# Machine-learning estimates for materials that may not exist (not calculations)

Task: estimate the ML-r²SCAN+rVV10 on a learned potential's paths result for V_S migration in BiYAsS in R3m (path: the easiest).
Answer: diffusion barrier 1.61 eV

Q: What does ML-r²SCAN give for TaTi5MnNb7Cr in P4mm?
A: The compression modulus is 141 GPa.